# Output of a DFT surrogate for possibly hypothetical materials (not calculations)

[ML-r²SCAN] BaMg₂Si₂ (P2₁/m), V_Ba×, under barium-rich conditions: E_f = 3.15 eV
[ML-r²SCAN] MgZn₁₂Cu₂₀Ni₃ (Cmmm): electrical resistivity at 300 K = 6.2 micro-ohm cm
[ML-r²SCAN] melt-quenched amorphous silicon scandium oxynitride (Sc/(Si+Sc) = 0.16, N/(N+O) = 0.2) (remark: a learned potential made the glass): estimated band gap Eg including band-tail states = 3.43 eV
[ML-r²SCAN] CeZnCu2NiAgSn (F-43m): electrical resistivity at 300 K = 35.9 micro-ohm cm